Estimates, from a fitted model

ML-estimated formation enthalpy [eV/atom]:
MoBr5 is -0.57
CaO6 is -0.84
cubic Zr2Fe2O7 (Fd-3m, cubic) is -2.81
TlP is 0.00
Yb2In17 is -0.23
LiIn5S8 is -0.85
FeBrO is -1.25
Rb4Li9Cu6O15 is -1.45
Cs8KPrPd3Cl18 is -1.89
Zr2BPO8 is -3.25
KInAs2O7 is -1.73
TbFe0.4Mn0.6O3 is -2.95
hexagonal Cs3LaGe2O7 (P6_3/mmc, hexagonal) is -2.41
BO14 is -0.15
Cu2PdPt is -0.13
NbSe is -0.78
PO is -1.60
B0.9Fe0.1 is -0.18
Mn4Zn3BF23 is -2.67
Tl2S3 is -0.24
TlSeO2F is -1.18
SiAgNO is -1.31
NbF2 is -2.57
Sr4TiRu3O12 is -2.41